According to ML-r²SCAN with HSE06 band edges, F on S's site in RuPS (P21/c) (remark: further charges may be stable) has a transition level above valence band (+1/0) of 0.5 eV.
According to ML-DFT-r2SCAN, orthorhombic Lu3C (Pnma, No. 62) has a plasma frequency of 1.6 eV.
According to ML-DFT-r2SCAN, a dilute P solute in Ni (Fm-3m) has a heat of solution from its element of -0.9 eV.
According to ML-RPBE, the (001) surface of VFe2Pd8 (C2/m) has an adsorption energy of H by RPBE of -0.2 eV.